Compound	Space group	Case	Method	Remark	Result
Ir	Fm-3m	dilute Sn solute	ML-r2SCAN	-	heat of solution with respect to the pure elemental solute 0.57 eV
ZrPtSn5	P4/mmm	(102) surface	ML-r2SCAN	-	surface energy 0.43 J m⁻²
MgMn5Se6	C2/m	-	ML-HSE06 with spin-orbit coupling	-	estimated band gap 2.05 eV
YZn5Cu3AsRh3	P1	-	ML-HSE06	-	estimated band gap 0.00 eV
monolayer WSi2N4 on Co(10-10)	-	-	ML-r2SCAN+rVV10 with HSE06 band edges	this method failed a lab check	Schottky barrier Φn 0.54 eV
SrWO4 (strontium tungsten oxide)	R-3m	-	ML-r2SCAN	-	average electron effective mass 1.94 m₀
β-Al1.25In0.5Ga0.25O3/β-Al0.5In0.25Ga1.25O3 heterostructure, strained to β-Al0.25Ga1.75O3 (−201)	-	-	an ML model of a dielectric-dependent hybrid+SOC	this method failed a lab check	band offset VBM(β-Al1.25In0.5Ga0.25O3) − VBM(β-Al0.5In0.25Ga1.25O3) -0.04 eV
Si1−xGex (x = 0.96875)/ZnxCd1−xS (x = 0.1875) heterostructure, strained to Si0.5Ge0.5 (001)	-	-	ML-HSE06+SOC	this method failed a lab check	band offset CBM(Zn0.1875Cd0.8125S) − CBM(Si0.03125Ge0.96875) -0.50 eV
Eu3NiSi4	C2/m	-	ML-r2SCAN+rVV10	-	bulk modulus K 68 GPa
SrNb6O16	Cm	neutral oxygen vacancy (V_{O}), O-rich conditions	ML-r2SCAN	-	formation energy E_f 4.37 eV
Si0.5625Ge0.40625Sn0.03125/Si1−xGex (x = 0.3125) heterostructure, strained to Si0.75Ge0.25 (001)	-	-	ML-HSE06+SOC	this method failed a lab check	band offset VBM(Si0.5625Ge0.40625Sn0.03125) − VBM(Si0.6875Ge0.3125) 0.21 eV
Al27BiSb13P13	F-43m	at a temperature of 300 K	ML-r2SCAN+rVV10	-	lattice contribution to thermal conductivity in the isotopically pure limit 19.7 W m⁻¹ K⁻¹
Rh (001)/Ta2O5 (110) interface	-	-	ML-r2SCAN+rVV10	this method failed a lab check	work of separation (WoS) 1.50 J m⁻²
Pb3NiTe4	Pmm2	-	ML-r2SCAN+rVV10	-	shear modulus G 18.2 GPa
amorphous As62Mg23La15 oxynitride with 33% N	-	-	ML-r2SCAN	a learned potential made the glass	energy of formation -1.85 eV atom⁻¹
Be2GeSiP4	I-4	aluminum-on-beryllium substitution (Al_{Be})	ML-r2SCAN with HSE06 band edges	further charges may be stable	(0/+) donor level above the valence band 1.53 eV
a-(SiO2)0.601(La2O3)0.231(Y2O3)0.168	-	-	ML-HSE06	a learned potential made the glass	estimated electronic gap counting tail states 5.65 eV
CdSe (cadmium(II) selenide)	P63mc	(10-10) slab, from the bulk band edges	ML-HSE06	-	ionization energy 6.36 eV
Sr2BN2F	Pnma	O on N's site, in the growth that favours it most	ML-r2SCAN with HSE06 band edges	further charges may be stable	E_form (EF at midgap) 0.18 eV
a-ZrO2 with a crystalline V3ZrN4 overlayer, interfacial oxygen 2 nm⁻²	-	-	ML-r2SCAN	a learned potential made the glass; this method failed a lab check	Φm,eff 4.13 eV
MgZnSe2	P3m1	Zn–Se exchange defect, charge: 0	ML-r2SCAN	-	formation energy of a close antisite pair 5.81 eV
Rb2TaBr4F2	C2/m	-	ML-r2SCAN+rVV10	-	E_f -2.17 eV atom⁻¹
a-Al0.6Nd0.4O1.09N0.27/GaN	-	-	ML-r2SCAN with hybrid band edges	a learned potential made the glass; this method failed a lab check; 4f levels left out	ΔEc (Al0.6Nd0.4O1.09N0.27 relative to GaN) 1.66 eV
Sc5Os2In4	Pbam	neutral scandium vacancy (V_{Sc}), Sc-rich conditions	ML-r2SCAN	-	formation energy E_f 2.24 eV
Pu2Hf3Si4	P21/c	-	ML-r2SCAN	-	E_f -0.76 eV atom⁻¹
Zr7As4	C2/m	-	ML-r2SCAN	-	bulk modulus K 131 GPa
RbTcF8	P4/nmm	-	ML-r2SCAN	-	average electron effective mass 11.1 m₀
Ge/HgxZn1−xSe (x = 0.125) heterostructure, strained to GaAs (001)	-	-	ML-HSE06+SOC	this method failed a lab check	band offset VBM(Ge) − VBM(Hg0.125Zn0.875Se) 1.23 eV
LaPdP	P63/mmc	Pd–La exchange defect, charge: 0	ML-r2SCAN	-	formation energy of a close antisite pair 5.61 eV
a-Ga11Ge30Si19Te40 (at.%)	-	-	ML-r2SCAN+rVV10	a learned potential made the glass	formation energy E_f 0.03 eV atom⁻¹
CsCu5O3	R-3m	-	ML-HSE06	-	high-frequency dielectric constant ε∞ 4.19
MnSi4Ni	P4/mmm	-	ML-r2SCAN	-	average linear thermal expansion coefficient at 300 K 8.4 ppm/°C